{"compound": "Rh2Si3S3", "space_group": "R-3", "method": "ML-HSEsol", "remark": "without LO-TO splitting", "maximum zone-center phonon frequency (no LO-TO splitting) [cm⁻¹]": 523}
{"compound": "CdSn3O4", "space_group": "P4/mmm", "method": "ML-r2SCAN+rVV10", "remark": "without LO-TO splitting", "maximum zone-center phonon frequency (no LO-TO splitting) [cm⁻¹]": 547}
{"compound": "Sr2HgAsP", "space_group": "Cmc21", "method": "ML-r2SCAN+rVV10", "remark": "without LO-TO splitting", "maximum zone-center phonon frequency (no LO-TO splitting) [cm⁻¹]": 255}
{"compound": "YbTaO4", "space_group": "I41/amd", "method": "ML-r²SCAN", "remark": "without LO-TO splitting", "maximum zone-center phonon frequency (no LO-TO splitting) [cm⁻¹]": 875}
{"compound": "BaLi2Al3Cd3Bi3Te5", "space_group": "C2/m", "method": "ML-r2SCAN+rVV10", "remark": "without LO-TO splitting", "maximum zone-center phonon frequency (no LO-TO splitting) [cm⁻¹]": 393}
{"compound": "BaPb(BO3)2", "space_group": "R-3", "method": "ML-r²SCAN", "remark": "without LO-TO splitting", "maximum zone-center phonon frequency (no LO-TO splitting) [cm⁻¹]": 1228}
{"compound": "SrTiInSb2", "space_group": "Cmmm", "method": "ML-r2SCAN+rVV10", "remark": "without LO-TO splitting", "maximum zone-center phonon frequency (no LO-TO splitting) [cm⁻¹]": 229}
{"compound": "Cu2ZnSiS4", "space_group": "I-42m", "method": "ML-r²SCAN", "remark": "without LO-TO splitting", "maximum zone-center phonon frequency (no LO-TO splitting) [cm⁻¹]": 507}
{"compound": "Na2SrGeS4", "space_group": "I-42m", "method": "ML-r2SCAN+rVV10", "remark": "without LO-TO splitting", "maximum zone-center phonon frequency (no LO-TO splitting) [cm⁻¹]": 377}
{"compound": "Cu4HfSe4", "space_group": "I-42m", "method": "ML-r²SCAN", "remark": "without LO-TO splitting", "maximum zone-center phonon frequency (no LO-TO splitting) [cm⁻¹]": 265}
{"compound": "La2Mo3O12", "space_group": "Ia-3d", "method": "ML-r2SCAN0", "remark": "without LO-TO splitting", "maximum zone-center phonon frequency (no LO-TO splitting) [cm⁻¹]": 1011}
{"compound": "Sc3TmC2", "space_group": "Immm", "method": "ML-r2SCAN+rVV10", "remark": "without LO-TO splitting", "maximum zone-center phonon frequency (no LO-TO splitting) [cm⁻¹]": 481}